{"formula": "GaAsP (43.75% P)/Zn0.625Cd0.375S0.8125Se0.1875 interface on a (110) Hg0.3125Zn0.6875S0.9375Se0.0625 substrate", "xc": "ML-HSE06 + SOC", "remark": "this method failed a lab check", "conduction band offset (second layer relative to the first layer) [eV]": -0.47}
{"formula": "InAsP (37.5% P)/GaSb interface on a (001) InAs substrate", "xc": "ML-HSE06 + SOC", "remark": "this method failed a lab check", "conduction band offset (second layer relative to the first layer) [eV]": 0.73}
{"formula": "In0.5Ga0.5As/In0.0625Al0.9375As on GaAs(001)", "xc": "ML-HSE06 + SOC", "remark": "this method failed a lab check", "conduction band offset (second layer relative to the first layer) [eV]": 0.50}
{"formula": "InGaAs (93.75% In)/AlAsSb (75% Sb) interface on a (001) GaSb substrate", "xc": "ML-HSE06 + SOC", "remark": "this method failed a lab check", "conduction band offset (second layer relative to the first layer) [eV]": 1.25}
{"formula": "ZnSeTe (31.25% Te)/In0.375Al0.625As0.6875P0.3125 interface on a (110) Zn0.5Mg0.5Se substrate", "xc": "ML-HSE06 + SOC", "remark": "this method failed a lab check", "conduction band offset (second layer relative to the first layer) [eV]": 0.21}
{"formula": "AlAs/GaAsP (37.5% P) interface on a (110) In0.25Ga0.75As substrate", "xc": "ML-HSE06 + SOC", "remark": "this method failed a lab check", "conduction band offset (second layer relative to the first layer) [eV]": -0.31}
{"formula": "AlAsSb (68.75% Sb)/InAlAs (18.75% In) interface on a (110) InP substrate", "xc": "ML-HSE06 + SOC", "remark": "this method failed a lab check", "conduction band offset (second layer relative to the first layer) [eV]": 0.02}
{"formula": "MgZnO (25% Mg)/CdZnO (25% Cd) interface on a (10−10) Al0.625Ga0.375N substrate", "xc": "ML-HSE06 + SOC", "remark": "this method failed a lab check", "conduction band offset (second layer relative to the first layer) [eV]": -0.86}
{"formula": "InAsP (81.25% P)/ZnSTe (68.75% Te) interface on a (001) Zn0.5625Cd0.4375Se substrate", "xc": "ML-HSE06 + SOC", "remark": "this method failed a lab check", "conduction band offset (second layer relative to the first layer) [eV]": 0.74}
{"formula": "AlGaN (68.75% Al)/InAlN (12.5% In) interface on a (0001) GaN substrate", "xc": "ML-HSE06 + SOC", "remark": "this method failed a lab check", "conduction band offset (second layer relative to the first layer) [eV]": -0.21}
{"formula": "InAlN (12.5% In)/AlGaN (37.5% Al) interface on a (0001) Mg0.0625Zn0.9375O substrate", "xc": "ML-HSE06 + SOC", "remark": "this method failed a lab check", "conduction band offset (second layer relative to the first layer) [eV]": -0.26}
{"formula": "InGaN (37.5% In)/AlN interface on a (10−10) GaN substrate", "xc": "ML-HSE06 + SOC", "remark": "this method failed a lab check", "conduction band offset (second layer relative to the first layer) [eV]": 1.72}
{"formula": "In0.1875Al0.8125As0.6875P0.3125/In0.125Al0.0625Ga0.8125As0.4375P0.5625 interface on a (001) GaAs substrate", "xc": "ML-HSE06 + SOC", "remark": "this method failed a lab check", "conduction band offset (second layer relative to the first layer) [eV]": 0.11}
{"formula": "AlGaP (12.5% Al)/GaAs0.0625P0.875Sb0.0625 interface on a (110) GaP substrate", "xc": "ML-HSE06 + SOC", "remark": "this method failed a lab check", "conduction band offset (second layer relative to the first layer) [eV]": -0.05}
{"formula": "AlAsP (50% P)/Ge interface on a (110) MgS0.9375Te0.0625 substrate", "xc": "ML-HSE06 + SOC", "remark": "this method failed a lab check", "conduction band offset (second layer relative to the first layer) [eV]": 0.03}
{"formula": "InAlP (62.5% In)/Hg0.125Zn0.875S0.125Se0.875 interface on a (110) GaAs substrate", "xc": "ML-HSE06 + SOC", "remark": "this method failed a lab check", "conduction band offset (second layer relative to the first layer) [eV]": -0.39}